Output of a DFT surrogate (not simulated directly)

With ML-r2SCAN shifted to the HSE06 gap, we obtain for Ba5Er8Zn4O21 (I4/m) a refractive index n (λ → ∞) of 1.97.